A (10-12)-oriented surface of trigonal barium hafnium niobium oxide BaHfNb₂O₈ (No. 164) was studied in ML-r²SCAN, where its filled surface states above valence top equals 0.59 eV.
Within ML-r²SCAN, tetragonal LuAl₅SeO₈ (No. 82) is found to have a distance to the next valence band of 0.025 eV.